Estimates from a network trained on simulations.

ZnAu2F8 (P-1) was studied in ML-r2SCAN + SOC, where its valence-band linear Rashba/Dresselhaus spin-splitting coefficient equals 0.0000 eV Å.
Within ML-r2SCAN, CsMnPuO6 (P312) is found to have an effective hole mass parallel to the ab plane of 4.5 m₀.
Within ML-r2SCAN, K2BaSe2 (Cmc21) is found to have a Poisson's ratio of 0.298.
AlGa4Cu3Ir2 (Cmcm) was studied in ML-r2SCAN, where its density of states at the Fermi level equals 0.258 per eV per atom.
Within ML-r2SCAN, NaPaTiO5 (C2/c) (300 K) is found to have a phonon frequency below which 50% of the heat is carried of 57.7 cm^-1.
tetragonal Sr4P2O (110)/orthorhombic AlInN2 (100) [wurtzite (11-20)] was studied in ML-r2SCAN+rVV10 with HSE06 band edges, where its CBO (film relative to the substrate) equals 0.55 eV.
The (110) face of Ru (ruthenium metal) (Fm-3m) was studied in ML-r2SCAN, where its mean of the two principal surface stresses (tension positive) equals 2.64 N/m.
Fe4Pd3Rh (P4/mmm) was studied in ML-r2SCAN, where its DOS spin polarization at EF equals -69 %.
LiCo4B4 (P42/n) was studied in ML-r2SCAN, where its μ_0M_s equals 0.007 T.
Within ML-r2SCAN, K2Se2 (potassium diselenide) (P-62m) is found to have a r2SCAN gap without SOC of 1.03 eV.
K4NiPtSe4 (Amm2) was studied in ML-r2SCAN, where its unsigned hydrostatic piezo coefficient dh equals 1.57 pC/N.
Y4Mg3Cu (P4/mmm) was studied in ML-r2SCAN, where its absorptive part of the interband relative permittivity at 1.5 eV equals 17.6.
Within ML-r2SCAN, Li2AsO2N (Cmc21) (at 300 K) is found to have a median phonon MFP for thermal transport of 72 nm.
Within ML-r2SCAN, La3Mo2Te (Pnma) is found to have a ρ × λ (worst axis) of 84 ×10⁻¹⁶ Ω m².
Rh3Ge2 (P-3m1) was studied in ML-r2SCAN, where its average elastic wave velocity vm equals 3.05 km s⁻¹.
Within ML-r2SCAN, C2GeO5 (C2/c) (300 K) is found to have a median τph (heat carriers) of 2.43 ps.
Sc6Mn6GaSe16 (P21/c) was studied in ML-r2SCAN and r2SCAN+rVV10, where its max. polar LO freq. equals 294 cm^-1.
Within ML-r2SCAN, N2Pt2Ag (P4/mbm) is found to have a 650 nm reflectance of 39.7 %.
Within ML-r2SCAN+U shifted to the HSE06 gap, Rb3CdNi2F9 (P-3m1) is found to have a predicted absorption onset relative to the band gap of 0.251 eV.
cubic SrTiO3 (100)/wurtz-stannite AgCd2GaS4 (100) was studied in ML-r2SCAN+rVV10 with HSE06 band edges, where its CBO (film relative to the substrate) equals -0.05 eV.
Within ML-r2SCAN + SOC, C15H9BrN2O3S (P-1) is found to have a valence-band spin splitting of 0.00 meV.
Within ML-HSE06, BaAlO(BO3) (P21/c) is found to have a predicted lowest direct bandgap of 6.17 eV.
Within ML-r2SCAN, La4Sn3Ir2 (C2/m) is found to have a hydrostatic bulk modulus of 64 GPa.
La11Ni4Au9 (Cmmm) was studied in ML-r2SCAN, where its DOS spin polarization at EF equals 3 %.
Within ML-r2SCAN, BaLi10Sn2 (Fmmm) is found to have an absorptive part of the interband relative permittivity at 0.5 eV of 36.3.
Within ML-r2SCAN + SOC, KGeClF2 (P21/m) is found to have a valence-band spin splitting of 0.00 meV.
YScAgRh (F-43m) was studied in ML-r2SCAN, where its absorptive part of the interband relative permittivity at 0.5 eV equals 57.
Within ML-r2SCAN+rVV10, FrNaPb2Cl6 (Aea2) is found to have a ρ of 4.48 g/cm3.
SrIrSb (Pnma) was studied in ML-r2SCAN+rVV10, where its Fermi-level spin polarization magnitude equals 1.8 %.
Ho4Te3Pd6 (I4mm) was studied in ML-r2SCAN, where its elastic constant C44 equals 30.8 GPa.
TlTaO2(SeO3) (Pbcm) was studied in ML-r2SCAN shifted to the HSE06 gap, where its threshold energy for direct absorption of 1 per micrometer equals 4.26 eV.
Mg2SiS4 (Pnma) was studied in ML-r2SCAN shifted to the HSE06 gap, where its c-axis refractive index at 589 nm equals 2.28.